Estimated by a model fitted to DFT

[ML-predicted HSE06] cubic indium monophosphide (#216), arsenic-calcium pair (As_P–Ca_In) (remark: shallow levels aren't counted): transition level above valence band (0/-1) = 0.21 eV
[estimated HSE06] indium gallium zinc oxide (#10), aluminum-iron pair (Al_In–Fe_Zn), an ordered alloy (remark: shallow levels aren't counted): transition level above valence band (+2/+1) = 0.03 eV
[ML-estimated HSE06] low quartz (silicon(IV) oxide), lithium-lithium pair (Li_i–Li_i) (remark: shallow levels aren't counted): transition level above valence band (+2/0) = 4.97 eV
[ML-estimated HSE06] baddeleyite-type hafnium(IV) oxide, aluminum-lutetium pair (Al_Hf–Lu_Hf) (remark: shallow levels aren't counted): transition level above valence band (0/-2) = 1.43 eV